# Properties predicted by machine learning (not first-principles results)

Nb on the Lu site in LuNbO4 (C2/c, monoclinic) was studied in ML-r2SCAN with HSE06 band edges (remark: further charges may be stable), where its (0/-) acceptor level above the valence band equals 4.7 eV. Within ML-r2SCAN with HSE06 band edges, Sn on the Zn site in ZnSnAs2 (I-42d, tetragonal) (remark: further charges may be stable) is found to have a (+/0) donor level above the valence band of 0.8 eV. The (110) surface of Au2GaCo (Fm-3m, cubic) was studied in ML-DFT-PBEsol, where its γ_surf equals 1.0 J/m2. Within ML-DFT-PBEsol, ScTi2C3 (P-3m1, trigonal) is found to have a ρ(300 K) of 10 μΩ-cm. Within ML-r2SCAN+rVV10, Ra2GdS6 (P4_2/nmc, tetragonal) is found to have a predicted energy band gap of 1.0 eV. The (Pd_Ni + Ni_Pd) defect complex in TaNiPd6 (I4/mmm, tetragonal) (charge: 0) was studied in ML-DFT-r2SCAN, where its formation energy of a pair of neighbouring anti-site defects equals 0.1 eV. Within ML-DFT-r2SCAN, K2Al2Sb2O7 (P-3m1) (remark: without LO-TO splitting) is found to have an ω_max(Γ) of 1004 cm^-1. Within ML-r2SCAN with HSE06 band edges, AuCu on top of SiGe (001) (remark: this method failed a lab check) is found to have an n-type barrier height of 0.8 eV. The (110) surface of Zn24SW7O32 (C2, monoclinic) was studied in ML-DFT-r2SCAN, where its γ_surf equals 0.5 J/m2. InSbO4 (Pbcn, orthorhombic) was studied in ML-r2SCAN, quasi-harmonic to first order, where its r²SCAN orientation-averaged coefficient of linear thermal expansion at 300 K equals 5 ppm/K. a solid solution of technetium in copper at a temperature of 800 K was studied in ML-DFT-r2SCAN, where its segregation free energy at grain boundaries (ΔF_seg) equals -0.3 eV. Li on Ca's site in LiCaGaN2 (P21/c) was studied in ML-r2SCAN with HSE06 band edges (remark: further charges may be stable), where its (0/-) acceptor level above the valence band equals 0.4 eV.